Estimates for ideal, clean interfaces

Task: estimate the estimated r2SCAN+rVV10 result for tetragonal HfSiS (001) grown on cubic TlCl (100) (remark: this method failed a lab check: work of separation).
Answer: separation work 0.23 J/m^2

Q: What does estimated r2SCAN+rVV10 give for cubic Cu₁₅Si₄ (100) grown on cubic Li (100)?
A: The separation work is 2.12 J/m^2.

Task: estimate the estimated r2SCAN+rVV10 result for hexagonal VP (101̄0) grown on TiSi₂ (001) [Cmcm].
Answer: separation work 2.21 J/m^2

Task: estimate the estimated r2SCAN+rVV10 result for tetragonal IrO₂ (110) grown on hexagonal Ti₂AlC (0001).
Answer: separation work 5.87 J/m^2

Q: What does estimated r2SCAN+rVV10 give for tetragonal VNi₃ (101) grown on hexagonal Co (0001)?
A: The separation work is 5 J/m^2.

Q: What does estimated r2SCAN+rVV10 give for cubic LaSe (100) grown on cubic TiW (110) [bcc (110)]?
A: The separation work is 1.97 J/m^2.

Q: What does estimated r2SCAN+rVV10 give for I4/mcm Hf2Ge(112) on Fm-3m Co2FeAl(111)?
A: The separation work is 4.11 J/m^2.

Task: estimate the estimated r2SCAN+rVV10 result for cubic Cs₂TeBr₆ (111) grown on tetragonal TeO₂ (110).
Answer: separation work 0.2 J/m^2

Task: estimate the estimated r2SCAN+rVV10 result for orthorhombic ZrSi (111) grown on monoclinic Pd₅B₂ (100).
Answer: separation work 3.36 J/m^2

Task: estimate the estimated r2SCAN+rVV10 result for Pm-3m SrTl(110) on Cmcm TlI(001) (remark: this method failed a lab check: work of separation).
Answer: separation work 0.71 J/m^2

Task: estimate the estimated r2SCAN+rVV10 result for cubic TaN (100) grown on tetragonal CaO₂ (001) (remark: this method failed a lab check: work of separation).
Answer: separation work 2.6 J/m^2

Q: What does estimated r2SCAN+rVV10 give for I-4 Zr3Te(100) on Fm-3m Ir2P(110)?
A: The separation work is 4.18 J/m^2.

Task: estimate the estimated r2SCAN+rVV10 result for cubic V₃Sb (111) grown on rhombohedral Ge₄As₂Te₇ (0001) (remark: this method failed a lab check: work of separation).
Answer: separation work 2.76 J/m^2

Task: estimate the estimated r2SCAN+rVV10 result for Zr (0001) on CaWO₄ (112) (remark: this method failed a lab check: a work of adhesion's change between two substrates).
Answer: ideal work of separation (W_sep) 2.06 J/m^2

Q: What does estimated r2SCAN+rVV10 give for cubic NdZn (100) grown on cubic LaBi (100)?
A: The separation work is 1.48 J/m^2.

Q: What does estimated r2SCAN+rVV10 give for cubic ZnSe (111)B grown on cubic Li₂Te (111)?
A: The separation work is 0.82 J/m^2.

Q: What does estimated r2SCAN+rVV10 give for cubic FeRh (111) grown on orthorhombic PdGe (011)?
A: The separation work is 2.88 J/m^2.

Q: What does estimated r2SCAN+rVV10 give for cubic TmTl (100) grown on cubic MgO (100) (remark: this method failed a lab check: work of separation)?
A: The separation work is 0.83 J/m^2.

Task: estimate the estimated r2SCAN+rVV10 result for cubic BaZrO₃ (100) grown on tetragonal InGaP₂ (100) [zincblende (110)].
Answer: separation work 0.77 J/m^2

Q: What does estimated r2SCAN+rVV10 give for P4/nmm Ta2Se(001) on P42/mnm IrO2(110)?
A: The separation work is 0.73 J/m^2.

Task: estimate the estimated r2SCAN+rVV10 result for cubic HfMo₂ (111) grown on hexagonal Ti (101̄1).
Answer: separation work 5.64 J/m^2

Q: What does estimated r2SCAN+rVV10 give for hexagonal Pt₂Ge (101̄1) grown on tetragonal WB (001)?
A: The separation work is 3.11 J/m^2.

Task: estimate the estimated r2SCAN+rVV10 result for hexagonal TaSi₂ (0001) grown on cubic MgAg (111).
Answer: separation work 2.47 J/m^2

Task: estimate the estimated r2SCAN+rVV10 result for tetragonal CaWO₄ (001) grown on tetragonal Zr₃GeO₈ (001).
Answer: separation work 2.2 J/m^2